tetragonal Sr₃Ta₂P₂N₄ in I4/mmm, tetragonal
functional: ML-r2SCAN meta-GGA
Fermi-surface rms average of vF: 4.64 ×10⁵ m/s

orthorhombic SrCd₂S₃ in Immm, orthorhombic
functional: ML-r²SCAN shifted to the HSE06 gap
direct absorption onset at α = 10 μm⁻¹: 3.50 eV

triclinic MnGa(AsF₆)F₆ in P1, triclinic
functional: ML-r²SCAN+U and HSE06
highest polar longitudinal optical phonon frequency: 785 cm⁻¹

ScCrMg4 in F-43m
functional: ML-r2SCAN meta-GGA
spin polarization P of the electric current: -32 %

Co4OCl6 in P212121
functional: ML-r2SCAN meta-GGA
ΔHf (incl. SOC): -1.02 eV atom⁻¹

monoclinic AgYGe₃O₈ in Cc, monoclinic
functional: ML-r²SCAN shifted to the HSE06 gap
long-wavelength birefringence: 0.0228

CaSbTe in P63
functional: ML-r2SCAN meta-GGA
E_coh: 3.40 eV atom⁻¹

monoclinic La₂Se₂O in C2/m, monoclinic, at 300 K
functional: ML-r2SCAN meta-GGA
50% thermal conductivity accumulation frequency: 42.7 cm⁻¹

monoclinic CaSrOTe in Cc, monoclinic
functional: ML-r²SCAN + spin-orbit coupling
r2SCAN+SOC band gap: 2.59 eV

tetragonal ZrNiFe₅ in P4/mmm, tetragonal
functional: ML-r2SCAN meta-GGA
ħω_p (max): 4.16 eV

Zn5Si2Ag5 in Pm
functional: ML-r2SCAN meta-GGA
mean imaginary part of the interband dielectric function from 800 to 2500 nm: 54.2

Cs4BeBi2 in R-3m
functional: ML-r²SCAN+rVV10 shifted to the HSE06 gap
long-wavelength birefringence: 0.30

monoclinic Y₂Mg₂Zr₉Cr₄N₁₇ in C2, monoclinic
functional: ML-r2SCAN meta-GGA
remark: probably metallic, and in good metals electrons carry most of the heat
theoretical minimum κL: 1.92 W m⁻¹ K⁻¹

triclinic Bi₂InPd₃O₈ in P1̄, triclinic
functional: ML-r²SCAN+U
maximum phonon gap: 13 cm⁻¹

tetragonal C₂₀H₂₀InF₆N₄P in I4̄, tetragonal
functional: ML-r²SCAN+rVV10
mdh*: 12.2 m_e

monoclinic Cs₂NiO₂ in P2₁/c, monoclinic
functional: ML-r²SCAN shifted to the HSE06 gap
refractive index n (λ = 589 nm): 1.86

Cr4CoPt5 in Pmmm
functional: ML-r2SCAN meta-GGA
predicted band gap including spin-orbit coupling: 0.00 eV

La6Mg8Ag10Sb3Pd24 in P2
functional: ML-r2SCAN meta-GGA
width of the photon-energy range with hyperbolic dispersion: 0.000 eV

orthorhombic Pt₃Cu₃Ge₂ in Pmmm, orthorhombic
functional: ML-r2SCAN meta-GGA
Debye sound velocity vD: 2.00 km/s

DyAl4RhO9 in P2/m
functional: ML-HSE06 hybrid DFT
electronic dipole polarizability: 17.4 Å³ per formula unit

monoclinic Sc₂IrSi₂ in C2/m, monoclinic
functional: ML-r2SCAN meta-GGA
ε2^inter(1.25 eV): 20.9

CuNb8O14 in Pmc21
functional: ML-r2SCAN meta-GGA
abs((N_↑ − N_↓)/(N_↑ + N_↓)) at EF: 56.6 %

tetragonal Ag₆TaVS₈ in P4̄m2, tetragonal
functional: ML-r²SCAN+rVV10 and r²SCAN
hydrostatic piezoelectric strain coefficient (magnitude): 0.00 pC/N

orthorhombic La₂CaO₄ in Cmce, orthorhombic
functional: ML-HSE06 hybrid DFT
n_max − n_min: 0.067